Machine-learning estimates, not calculations

| Formula | Space group | System | Functional | Remark | Result |
|---|---|---|---|---|---|
| β-Si3N4 | - | complex of Li substituting for Si and P on the Si site | ML-predicted HSE06 | shallow levels aren't counted | transition level above valence band (0/-1) 1.48 eV |
| wurtzite ZnO | P63mc | N_i interstitial beside an extra, interstitial N atom | ML-estimated HSE06 | shallow levels aren't counted | +2/+1 level relative to the VBM 0.86 eV |
| HfSiO4 | I41/amd | first-neighbour pair formed by As substituting for Si and a single Sn atom replacing Hf | surrogate HSE06 | shallow levels aren't counted | ε(-1/-3) above the valence band maximum 5.47 eV |
| 2H-MoS2 | P63/mmc | complex of molybdenum in place of one sulfur atom and a Cr_i interstitial | ML-estimated HSE06 | shallow levels aren't counted | +2/+1 level, VBM-referenced 0.7 eV |
| HfZrO4 | Pc | Na on Zr's site next to interstitial Co, an ordered alloy | ML-estimated HSE06 | shallow levels aren't counted | ε(-1/-2) referenced to the valence band edge 3.43 eV |
| alpha-Al2O3 | R-3c | first-neighbour pair formed by a single Al vacancy and a vacancy on the Al sublattice | estimated HSE06 | shallow levels aren't counted | (-5/-6) level measured from the valence band maximum 2.99 eV |
| polar orthorhombic HfO2 | - | nearest-neighbor pair of a Ni_i interstitial and a missing Hf atom | ML-HSE06 | shallow levels aren't counted | transition level above valence band (0/-1) 1.92 eV |
| zinc-blende ZnS | - | first-neighbour pair formed by interstitial Be and the C interstitial | ML-predicted HSE06 | shallow levels aren't counted | +2/+1 level, VBM-referenced 1.17 eV |
| bixbyite In2O3 | Ia-3 | Ta at a site normally held by In as a nearest neighbour of C on the O sublattice | ML-HSE06 | shallow levels aren't counted | transition level above valence band (+2/+1) 2.34 eV |
| hexagonal La2O3 | P-3m1 | nearest-neighbour pair of the Li_La substitutional defect and a single C atom replacing La | surrogate HSE06 | shallow levels aren't counted | transition level for +4/+3 relative to the VBM 0.28 eV |
| diamond cubic Si | - | complex of Zn replacing a Si atom and a N atom at an interstitial site | ML-predicted HSE06 | shallow levels aren't counted | transition level above valence band (0/-1) 0.48 eV |
| wurtzite AlN | - | substitutional Zr on the Al site directly beside substitutional Mn on the Al site | ML-HSE06 | shallow levels aren't counted | +3/+2 thermodynamic level (from VBM) 0.03 eV |
| wurtzite GaN | - | interstitial Li next to interstitial N | surrogate HSE06 | shallow levels aren't counted | (+1/0) level measured from the valence band maximum 1.72 eV |
| zinc-blende GaAs | - | Sc occupying one Ga site adjacent to a single Sr atom replacing Ga | ML-predicted HSE06 | shallow levels aren't counted | 0/-1 charge-state transition energy above the VBM 0.14 eV |
| 3C-SiC | - | nearest-neighbour configuration of one Sb atom in place of a host Si atom and one Ti atom in place of a host C atom | ML-estimated HSE06 | shallow levels aren't counted | +2/+1 thermodynamic level (from VBM) 0.43 eV |
| monoclinic ZrO2 | - | Nb on Zr's site next to Ti on Zr's site | ML-estimated HSE06 | shallow levels aren't counted | ε(+1/0) above the valence band maximum 3.52 eV |